ML-r²SCAN with HSE06 band edges gives a NiGe/O-terminated diamond(100) Schottky junction (remark: this method failed a lab check) a Schottky barrier to the conduction band of 3.32 eV. ML-r²SCAN with HSE06 band edges predicts that a Zr2Cu/6H-SiC(000-1) Schottky junction (remark: this method failed a lab check) has a Schottky barrier to the conduction band of 1.03 eV. ML-r²SCAN with HSE06 band edges gives a PtIn2/c-BN(110) Schottky junction (remark: this method failed a lab check) a Schottky barrier to the conduction band of 2.22 eV. ML-r²SCAN with HSE06 band edges predicts that TiNi2Ga on GaAs(001) (remark: this method failed a lab check) has a Schottky barrier to the conduction band of 0.46 eV. ML-r²SCAN with HSE06 band edges gives a HfMo2/ZnO(000-1) Schottky junction (remark: this method failed a lab check) a Schottky barrier to the conduction band of 0.13 eV. ML-r²SCAN with HSE06 band edges gives LaIr5 on CdS(0001) (remark: this method failed a lab check) a Schottky barrier to the conduction band of -0.32 eV. ML-r²SCAN with HSE06 band edges predicts that a Be/3C-SiC(100) Schottky junction (remark: this method failed a lab check) has a Schottky barrier to the conduction band of 0.18 eV. ML-r²SCAN with HSE06 band edges predicts that a Hf3Rh5/3C-SiC(110) Schottky junction (remark: this method failed a lab check) has a Schottky barrier to the conduction band of 0.68 eV. ML-r²SCAN with HSE06 band edges gives V3Ge on AlAs(001) (remark: this method failed a lab check) a Schottky barrier to the conduction band of 0.91 eV. ML-r²SCAN with HSE06 band edges gives a Ni2In3/CdS(0001) Schottky junction (remark: this method failed a lab check) a Schottky barrier to the conduction band of 0.23 eV. ML-r²SCAN with HSE06 band edges gives a Hf2Si/4H-SiC(000-1) Schottky junction (remark: this method failed a lab check) a Schottky barrier to the conduction band of 1.05 eV. ML-r²SCAN with HSE06 band edges gives an YCu5/Si(100) Schottky junction (remark: this method failed a lab check) a Schottky barrier to the conduction band of 0.22 eV. ML-r²SCAN with HSE06 band edges gives a CaGe/AlGaN2(000-1) Schottky junction (remark: this method failed a lab check) a Schottky barrier to the conduction band of 2.22 eV. ML-r²SCAN with HSE06 band edges predicts that a VP/AlGaAs2(001) Schottky junction (remark: this method failed a lab check) has a Schottky barrier to the conduction band of 1.01 eV. ML-r²SCAN with HSE06 band edges gives a ZrNi3/H-terminated diamond(100) Schottky junction (remark: this method failed a lab check) a Schottky barrier to the conduction band of 4.25 eV. ML-r²SCAN with HSE06 band edges predicts that a NbSn2/3C-SiC(100) Schottky junction (remark: this method failed a lab check) has a Schottky barrier to the conduction band of 0.42 eV.